Provenance: each value below was estimated by a machine-learned model emulating the named method, and none was calculated or measured. Some random noise has been added.

For the Ni-C pair (Ni_Si–C_i) in diamond cubic Si (Fd-3m, #227), the binding energy (positive if they attract) (between neutral defects) expected from ML-HSE06 is 2.4 eV.
Within the ML-r2SCAN approximation, the best-site segregation energy (interface minus semiconductor interior) for one Ni atom in an interstitial position at the plane of contact between titanium monosilicide (FeB type) and SiGe(110) (remark: an idealized interface) takes the value -2.3 eV.
For C at an interstitial site at the plane of contact between Lu₅Si₃ and silicon(100) (remark: an idealized interface), we find the ML-r2SCAN dopant segregation energy (positive if the dopant prefers the semiconductor interior to every interface site) to be -2.18 eV.
Our ML-HSE06 estimate of the overall cluster binding energy (all species neutral, positive when more stable than the fully separated parts) for the GaIn2V cluster in silicon-I is 4.6 eV.
ML-HSE06 | a Mn_i-Hf_i pair in zinc blende SiGe (F-43m, #216, an ordered alloy) | complex binding energy for neutral pair from neutral constituents (isolated defects minus complex) | 1.05 eV
The ML-r2SCAN data give the separation energy per unit area (after relaxation, impurity kept on the side that minimizes the energy) for the platinum(001)/Re-terminated rhenium diboride-type rhenium diboride (0001) stack with C impurities at 6.9e14 cm⁻² between the layers (remark: not checked against measurements) as about 4.0 J m-2.
For an interface holding H impurities at 1.3e15 cm⁻² between thallium(0001) and ζ-Fe2N-type dimolybdenum carbide (110) (remark: not checked against measurements), we find the ML-r2SCAN relaxed separation work (lower of the values for leaving the impurity on the film or on the substrate) to be about 1.0 J m-2.
For the Ta_i defect at the silicon(111) face beneath a layer of erbium bismuthide (relaxed from COD 1539423) (remark: an idealized interface), the segregation energy (negative when the best interface site is more stable than a site inside the semiconductor) at the ML-r2SCAN level of theory is -1.9 eV.
ML-r2SCAN puts the work of separation after relaxation for gold(001)/gallium oxide (010) (β-gallia type) with 10.9 F atoms per square nanometre between film and substrate (remark: not checked against measurements) at about 1.15 J m-2.
The table lists the ML-HSE06 binding energy E_b for neutral pair from neutral constituents (isolated defects minus complex) for the (Al_{Si} + Sc_{Si}) complex in zinc-blende Si₀.₅Ge₀.₅ (F4̄3m, an ordered alloy) as 0.27 eV.
